Within ML-r2SCAN+rVV10, BaSr4AgP2 in Pm (remark: without LO-TO splitting) is found to have an ω_max(Γ) of 214 cm^-1.
CdTaSb2S3 in I-4m2 was studied in ML-r2SCAN+rVV10 (remark: without LO-TO splitting), where its ω_max(Γ) equals 371 cm^-1.